All values below are estimates from a machine-learned model of what the named method would give, not calculations or measurements. Some random noise has been added.

The short answer is that the ML-r2SCAN bulk-to-interface segregation energy for a substitutional Sb atom sitting between the GdSi2 film and the Si(001) surface (remark: an idealized interface) is about -1.4 eV.
Modelling a single N atom replacing Si sitting between the amorphous Y2O3 film and the Si(001) surface (remark: an idealized interface; a learned potential made the glass) with ML-r2SCAN, one finds that the interface segregation energy is -2.2 eV.
In ML-r2SCAN, the minimum segregation energy (interface minus semiconductor interior, at the most favourable site) associated with C at an interstitial site at the Lu/Si(111) interface (remark: an idealized interface) is -3.34 eV.
When C on a host lattice site at the buried interface of ErGa3 (relaxed from COD 1525486)-covered Ge(001) (remark: an idealized interface) is treated with ML-r2SCAN, the dopant segregation energy (best interface site relative to the semiconductor interior, negative if the interface is preferred) is -1.3 eV.
The ML-r2SCAN prediction for the segregation energy (best interface site versus semiconductor bulk, negative values favour pile-up) of a single Nb interstitial at the interface that Si(111) forms with K (remark: an idealized interface) is -1.29 eV.
